Machine-learning estimates for materials that may not exist (not calculations)

ML-r²SCAN run on orthorhombic Y2Sc2Si5AsPt4 [Ibam] finished: plasma frequency = 2.9 eV
ML-r²SCAN run on monoclinic Be4CoNi4As4 [C2/m] finished: plasma frequency = 3.2 eV
ML-r²SCAN run on tetragonal Sc4Ir3Pt [P4/mmm] finished: plasma frequency = 4.8 eV
ML-r²SCAN run on rhombohedral PtMg3 [R-3m] finished: plasma frequency = 5.6 eV
ML-r²SCAN run on tetragonal Rh2ZnSn2 [P4/mbm] finished: plasma frequency = 4.1 eV
ML-r²SCAN run on monoclinic Ba3PdAu [P21/m] finished: plasma frequency = 2.1 eV
ML-r²SCAN run on tetragonal Sr3La2Ge10Ir11Pd3 [I4/m] finished: plasma frequency = 2.5 eV
ML-r²SCAN run on monoclinic La6CoPd2 [P21/c] finished: plasma frequency = 1.8 eV